Approximate values from a learned model.

ML-r2SCAN+U run on strontium copper chromium oxide Sr₂CuCrO₆ (space group P4/mmm) finished: T_vis of a 10 nm film = 55.5 %